Learned estimates of DFT results.

ML-r²SCAN gives RbScTeSeO₈ (space group P4/nmm, no. 129) (temperature: 300) a lattice contribution to the thermal conductivity at room temperature (directional average, single isotope per element, r2SCAN + BTE) of 2.60 W/m·K.
ML-r²SCAN gives a BaPd/a-Al₂O₃ stack (remark: a learned potential made the glass; this method failed a lab check) an effective work function of 3.28 eV.
ML-r2SCAN+rVV10 with HSE06 band edges predicts that Fd-3m C(100) with a Fm-3m CsH(100) overlayer has a valence band offset E_v(CsH) − E_v(C) of 1.37 eV.
ML-r²SCAN predicts that the (10-13) surface plane of Ru₂Ga₃ (space group P6₃/mmc, no. 194) has a surface energy per unit area of 1.47 J/m^2.
ML-PBEsol predicts that ScNi₂Si₂ (space group I4/mmm, no. 139) has a room-temperature resistivity of 14.6 micro-ohm cm.
ML-r2SCAN+D4 predicts that the (01-15) surface plane of Ca₄C₃ (space group R-3m, no. 166) has a surface energy per unit area of 0.64 J/m^2.
an ML model of a learned potential predicts that amorphous As26Ga49Se25 has a mass density of 4.74 g cm⁻³.
ML-r2SCAN with HSE06 band edges predicts that YRh₅ on top of β-Ga₂O₃(-201) (remark: this method failed a lab check) has a φ_Bn of 0.17 eV.
ML-PBE0 gives KScGe₂O₆ (space group R3, no. 146) a static k value of 10.3.
an ML model of an optimally tuned hybrid with spin-orbit coupling gives KTlB2Br8 (space group R-3) a predicted bandgap of 6.67 eV.
an ML model of a dielectric-dependent hybrid+SOC predicts that KTa0.25Sb0.75O3/NaSbO3 on NaSbO3(001) (remark: this method failed a lab check) has a valence band offset E_v(KTa₀.₂₅Sb₀.₇₅O₃) − E_v(NaSbO₃) of 0.35 eV.
ML-r2SCAN with HSE06 band edges predicts that MgAu on top of ZnO(0001) (remark: this method failed a lab check) has a φ_Bn of -0.36 eV.
ML-r2SCAN+rVV10 predicts that amorphous Hf96O4 at 1.997 g/cm³ (remark: a learned potential made the glass) has a per-atom formation energy of 0.00 eV/atom.
ML-r2SCAN+rVV10 predicts that 1L PtSe₂ on a Pd(111) electrode has an unrelaxed separation energy per unit area of 1.69 J/m^2.
ML-r²SCAN predicts that Zr2SiSn3 (space group P63/mmc) has a Drude plasma energy ħΩ_p of 3.75 eV.
ML-RPBE predicts that the (01-12) surface plane of YHfN₂ (space group R-3m, no. 166) has a hydrogen adsorption energy calculated with the RPBE functional of -0.48 eV.